hexagonal GdNi₂Zn₃ (space group No. 191), (213̄0) slab by ML-RPBE -> ΔE_ads(CO) at the RPBE level -1.43 eV
Ni3AgPt2 (space group P2/m), (001) surface by ML-BEEF-vdW, on RPBE's structures -> BEEF-vdW-computed energy of adsorption for CO -0.56 eV
SrNdAlO4 (space group Cmmm), (010) surface by an ML model of the study of adsorption in HSE06+D4 (starting from r2SCAN's structures) -> adsorption energy E_ads of OH calculated using HSE06 with the D4 dispersion correction 1.39 eV
monoclinic LiTi₁₀In₁₀Cu₆Pt (space group No. 11), (101̄) slab by ML-RPBE -> O adsorption energy (RPBE) -1.95 eV
monoclinic Pr₁₂N₇F₂ (space group No. 12), (001) slab by ML-RPBE -> S adsorption energy (RPBE) -3.01 eV
hexagonal Ta₅Ge₃Ag (space group No. 193), (101̄0) slab by ML-RPBE -> ΔE_ads(OH) at the RPBE level -1.37 eV
ZrO2 (space group P42/mnm), (110) surface by ML-RPBE -> H adsorption energy (RPBE) 0.84 eV
CrNiB (space group C2/m), (131) surface by ML-RPBE -> O adsorption energy (RPBE) -0.88 eV
rhombohedral Sr₂Ca₂Si₂Pd₅Rh₃ (space group No. 160), (0001) slab by ML-RPBE -> H adsorption energy (RPBE) -0.53 eV
Sr8Rh3 (space group P-1), (001) surface by ML-RPBE -> ΔE_ads(CH₃) at the RPBE level 0.43 eV
hexagonal Ce₃CdAsS₇ (space group No. 173), (101̄0) slab by ML-RPBE -> C adsorption energy (RPBE) 4.04 eV
tetragonal Mo₂Ir₅TeB₂ (space group No. 127), (201) slab by ML-DFT-r2SCAN -> *H₂O adsorption energy ΔE from r2SCAN -0.70 eV
Ra6SbAs2 (space group C2/m), (001) surface by an ML model of the study of adsorption in HSE06+D4 (starting from r2SCAN's structures) -> ΔE_ads of S (HSE06-D4) -2.61 eV
ZrSi (space group Pnma), (210) surface by ML-RPBE -> H adsorption energy (RPBE) -0.10 eV
tetragonal CaHg₂Bi (space group No. 139), (001) slab by ML-RPBE -> N adsorption energy (RPBE) 1.47 eV
CaCu9Zn2 (space group I41/amd), (111) surface by ML-RPBE -> Cl adsorption energy (RPBE) -1.69 eV
orthorhombic Zr₃GaN (space group No. 63), (131) slab by ML-RPBE -> ΔE_ads(CO) at the RPBE level -2.51 eV
rhombohedral Zn₃Te₈ (space group No. 148), (101̄0) slab by ML-RPBE -> ΔE_ads(OOH) at the RPBE level 4.17 eV
orthorhombic RbBa₂GaSe₄ (space group No. 62), (001) slab by an ML model of the study of adsorption in HSE06+D4 (starting from r2SCAN's structures) -> ΔE_ads of F (HSE06-D4) 0.36 eV
cubic Li₅IrPt₄In₆ (space group No. 216), (110) slab by ML-RPBE -> H adsorption energy (RPBE) -0.49 eV
orthorhombic Sc₅NiGa₂ (space group No. 55), (010) slab by ML-DFT-r2SCAN -> adsorption energy E_ads of O at the r2SCAN level -3.73 eV
Hf6C5 (space group P3112), (11-20) surface by ML-RPBE -> H adsorption energy (RPBE) -1.03 eV
monoclinic Ti₃RuIrSe₈ (space group No. 5), (210) slab by ML-RPBE -> ΔE_ads(OH) at the RPBE level -0.34 eV
hexagonal Ta₂Fe₃Rh (space group No. 194), (112̄0) slab by ML-RPBE -> H adsorption energy (RPBE) -0.68 eV